A fitted model's guesses for materials that may not exist (not first-principles results).

According to ML-r²SCAN and r²SCAN+rVV10, Bi3SbS6 (Pmc2_1) has an electronic dielectric constant of 11.6.
At the ML-r²SCAN+rVV10 with HSE06 band edges level, the rhombohedral ZnTiO3 (0001)/tetragonal SnO2 (100) interface shows a valence band discontinuity ΔEv (positive if higher in ZnTiO3) of 1.96 eV.
At the ML-r2SCAN level, Ca5Hf6Co3N2 (Imm2) shows a resistivity ρ at 300 K of 71 μΩ·cm.
At the ML-r²SCAN+rVV10 level, melt-quenched amorphous (SiO2)0.81(BaO)0.19 (remark: a learned potential made the glass) shows a mass density of 3.01 g/cm3.
According to ML-r2SCAN, the (10-1) surface of LaFeSi2 (P21/m) has a surface energy of 1.29 J/m^2.
At the ML-r²SCAN+rVV10 level, the VI2 bilayer (remark: this method failed a lab check) shows an interfacial work of separation of 0.206 J/m^2.
According to ML-r2SCAN, Lu2MgTaO5N (P2_1) has a heat of formation of -3.14 eV/atom.
At the ML-r2SCAN level, Ca2MoO5 (P212121) shows a r2SCAN electronic dielectric constant of 4.04.